Surrogate-model predictions

Crystal  Theory  Remark  Work of interfacial separation [J/m^2]
NbPd3 (001) grown on TiSb2 (110)  ML-predicted r²SCAN+rVV10  -  3.09
TaSi2 (0001) grown on LaSeF (10-14)  ML-predicted r²SCAN+rVV10  this method failed a lab check: work of separation  1.34
Sr (10-11) grown on ZrH2 (112)  ML-predicted r²SCAN+rVV10  -  1.39
ZrAl3 (001) grown on TaS2 (0001)  ML-predicted r²SCAN+rVV10  -  1.62
TiC (100) grown on BaO (100)  ML-predicted r²SCAN+rVV10  this method failed a lab check: work of separation  0.79
Pm-3m TiRu(110) on Cmmm Ta5B6(010)  ML-predicted r²SCAN+rVV10  -  5.8
I4/mmm Y2BiO2(101) on I4/mmm MoSi2(110)  ML-predicted r²SCAN+rVV10  -  1.34
cubic GeTe (110) grown on AlAs (110)  ML-predicted r²SCAN+rVV10  -  0.85
YSi (010) grown on BaTe2 (100)  ML-predicted r²SCAN+rVV10  this method failed a lab check: work of separation  1.5
TaSe3 (10-2) grown on HoN (100)  ML-predicted r²SCAN+rVV10  this method failed a lab check: work of separation  0.68
Ru (10-10) grown on TaSb2 (001)  ML-predicted r²SCAN+rVV10  -  4.49
P6/mmm LaCu2(10-11) on P4/mmm MnPd(110)  ML-predicted r²SCAN+rVV10  -  2.58